Machine-learning estimates, not calculations

ML-predicted r2SCAN+rVV10 run on Ta2C(0001) on top of RbSmO2(10-11) (remark: this method failed a lab check: work of separation) finished: work of interfacial separation = 1.1 J m⁻²
ML-predicted r2SCAN+rVV10 run on LaRu2(100) on top of hexagonal La(0001) finished: work of interfacial separation = 2.9 J m⁻²
ML-predicted r2SCAN+rVV10 run on I4/mmm Mn2Au(103) on Im-3m Mo(110) finished: work of interfacial separation = 4.1 J m⁻²
ML-predicted r2SCAN+rVV10 run on TiSi2(010) [Fddd] on top of Ni3Si(100) finished: work of interfacial separation = 4.8 J m⁻²
ML-predicted r2SCAN+rVV10 run on Fd-3m Lu2Ti2O7(110) on Fm-3m Cs2SnCl6(110) finished: work of interfacial separation = 0.5 J m⁻²
ML-predicted r2SCAN+rVV10 run on Tl(0001) on CaZrO3(001) (orthorhombic perovskite structure) (remark: this method failed a lab check: a work of adhesion's change between two substrates) finished: work of separation (WoS) = 0.5 J m⁻²
ML-predicted r2SCAN+rVV10 run on Pm-3m LaMg(100) on Fdd2 Y3Ge5(011) finished: work of interfacial separation = 2.7 J m⁻²
ML-predicted r2SCAN+rVV10 run on B13C2(0001) on top of HoHg(100) finished: work of interfacial separation = 3.8 J m⁻²
ML-predicted r2SCAN+rVV10 run on Pnma Rb2ZnCl4(001) on P63/mmc WSe2(0001) finished: work of interfacial separation = 0.2 J m⁻²
ML-predicted r2SCAN+rVV10 run on Mg(0001) on LaPO4(010) (monazite structure) (remark: this method failed a lab check: a work of adhesion's change between two substrates) finished: work of separation (WoS) = 0.5 J m⁻²
ML-predicted r2SCAN+rVV10 run on KI(110) on top of Ba2ZnAs2(010) finished: work of interfacial separation = 0.4 J m⁻²
ML-predicted r2SCAN+rVV10 run on LuPd(110) on top of Ru7B3(11-20) finished: work of interfacial separation = 4 J m⁻²